Output of a DFT surrogate for materials that may not exist:

Task: estimate the ML-r2SCAN result for CoSnSb4Ir19Ru10 (P-4m2).
Answer: estimated E_gap 0.00 eV

Q: What does ML-r²SCAN+rVV10 give for a-As0.37Te0.16Se0.26S0.21 (remark: a learned potential made the glass)?
A: The density is 4.28 g/cm3.

Q: What does ML-r²SCAN+U give for Sr2InO4 (I-42d) (at 300 K)?
A: The lattice thermal conductivity without isotope scattering is 2.06 W/(m·K).

Q: What does ML-r²SCAN+rVV10 give for the Br–Sc antisite pair in Br6InScSn (P312) (charge: 0)?
A: The antisite pair formation energy (nearby sites) is 3.87 eV.

Q: What does an ML model of the study of a defect (r²SCAN, against HSE06's band edges, with one trapped carrier's self-interaction removed) give for H_i in O8SiSn3 (Immm) (remark: further charges may be stable)?
A: The defect formation energy (DFE) with E_F at the center of the band gap, under defect-favoring growth conditions is -0.33 eV.

Task: estimate the ML-r2SCAN result for N4SiTi2 (Cmmm).
Answer: room-temperature resistivity 47 μΩ-cm

Task: estimate the ML-r²SCAN+rVV10 result for amorphous Si93La7 oxynitride with 55% N (remark: a learned potential made the glass).
Answer: density 3.11 g/cm3

Q: What does ML-r2SCAN give for the Ca–Ga antisite pair in CaGa14La9Pt (Cm) (charge: 0)?
A: The antisite pair formation energy (nearby sites) is 1.57 eV.

Task: estimate the ML-r²SCAN with HSE06 band edges result for Mg_Al in AgAlO2 (silver aluminate) (Cc) (remark: further charges may be stable).
Answer: (−/0) level relative to the valence band maximum 0.96 eV

Task: estimate the ML-r2SCAN result for GaN4PZn2 (Pmn2_1).
Answer: static ε_r 9.8

Q: What does ML-r2SCAN give for Ba3GeMgN4 (Pnna) (remark: without LO-TO splitting)?
A: The highest optical phonon frequency at Γ is 654 cm-1.

Q: What does ML-r²SCAN+rVV10 give for the orthorhombic V2B3 (010)/rock-salt LiF (100) interface (remark: this method failed a lab check)?
A: The work of interfacial separation is 0.67 J/m2.

Q: What does ML-PBEsol give for Ba3Ge3O10Zr (P3m1)?
A: The heat of formation is -2.50 eV/atom.

Q: What does ML-r²SCAN+rVV10 give for neutral V_Bi in BaBi2Te4 (Cmcm) (Bi-rich)?
A: The energy of formation is 2.20 eV.

Q: What does ML-r2SCAN give for GeS6Si2 (C2/c)?
A: The ion-clamped dielectric constant (r²SCAN) is 5.31.

Task: estimate the ML-r2SCAN result for BeMoN6Ta2 (P3m1).
Answer: incompressibility 250 GPa

Task: estimate the ML-r2SCAN result for MnScGaS4 (Imma).
Answer: modulus of elasticity in shear 35.9 GPa

Task: estimate the ML-r²SCAN+rVV10 with HSE06 band edges result for a fcc Cu (111)/fluorite-type UN2 (110) Schottky contact (remark: this method failed a lab check).
Answer: E_c − E_F at the interface 0.30 eV

Task: estimate the ML-r²SCAN+rVV10 with HSE06 band edges result for Fe on Mo's site in MoTe2 (P-6m2) (in the growth that favours it most) (remark: further charges may be stable).
Answer: E_form (E_F at midgap) 1.38 eV

Task: estimate the ML-r²SCAN+rVV10 result for In19Se18 (P-3m1).
Answer: heat of formation -0.60 eV/atom

Task: estimate the ML-r2SCAN result for a-SiYOxNy (Si:Y = 86:14, O:N = 58:42) (remark: a learned potential made the glass).
Answer: DC dielectric constant 7.8

Task: estimate the ML-r2SCAN result for the interface between NbIr and InGaP2 (001).
Answer: interfacial energy σ 0.52 J/m2

Q: What does ML-HSE06 give for the (010) surface of KSeH (P21/c) (from the bulk band edges)?
A: The ionization potential (IP) is 5.01 eV.

Q: What does ML-r²SCAN+rVV10 with HSE06 band edges give for P_Si in CdMgP4Si2 (I-4) (in the growth that favours it most) (remark: further charges may be stable)?
A: The E_form (E_F at midgap) is 0.73 eV.

Task: estimate the ML-r2SCAN result for B24Co35GaScY11 (Cm).
Answer: estimated E_gap 0.00 eV

Task: estimate the ML-r²SCAN with HSE06 band edges result for O_i in SrGa2O4 (strontium gallate) (Pna2_1) (remark: further charges may be stable).
Answer: (0/+) level relative to the valence band maximum 1.22 eV

Task: estimate the ML-r2SCAN result for Ag6F24FeNa3Rb6 (P-1).
Answer: hole eff. mass 3.21 m_e

Task: estimate the ML-r²SCAN+rVV10 result for F6NbTi (Pm) (at 300 K).
Answer: lattice thermal conductivity without isotope scattering 3.4 W/(m·K)

Q: What does ML-r2SCAN give for Al3Mn on amorphous HfO2 (remark: a learned potential made the glass)?
A: The unrelaxed W_ad is 1.79 J/m2.

Q: What does ML-r²SCAN+rVV10 give for the monoclinic ZnWO4 (010)/monoclinic GeS2 (001) interface (remark: this method failed a lab check)?
A: The work of interfacial separation is 0.28 J/m2.

Q: What does ML-r2SCAN give for NaRb12 (Im-3)?
A: The modulus of elasticity in shear is 3.60 GPa.

Q: What does ML-r2SCAN give for CoIrB (Pnma)?
A: The heat of formation is -0.12 eV/atom.